formula & functional & remark & Young's modulus [GPa] \\
\hline
amorphous Ta0.65Al0.35O0.86N0.86 & ML-r²SCAN+rVV10 & a learned potential made the glass & 151 \\
amorphous Ta65C25Mg10 oxide & ML-r²SCAN+rVV10 & a learned potential made the glass & 81 \\
non-crystalline GeAsSbTe (atomic ratio Ge:As:Sb:Te = 23:19:24:34) & ML-r²SCAN+rVV10 & a learned potential made the glass & 28.0 \\
non-crystalline C:H (95 at.% C and 5 at.% H, density 2.424 g/cm³) & ML-r²SCAN+rVV10 & a learned potential made the glass & 331 \\
non-crystalline GaGe (atomic ratio Ga:Ge = 7:93) & ML-r²SCAN+rVV10 & a learned potential made the glass & 80 \\
non-crystalline Zn$_{24.2}$Al$_{11.2}$In$_{9.4}$O$_{55.2}$ & ML-r²SCAN+rVV10 & a learned potential made the glass & 103 \\
non-crystalline SiCN:H (59 at.% Si, 23 at.% C, 6 at.% N and 12 at.% H, density 1.886 g/cm³) & ML-r²SCAN+rVV10 & a learned potential made the glass & 79 \\
non-crystalline GeSbSe (atomic ratio Ge:Sb:Se = 26:52:22) & ML-r²SCAN+rVV10 & a learned potential made the glass & 33.0 \\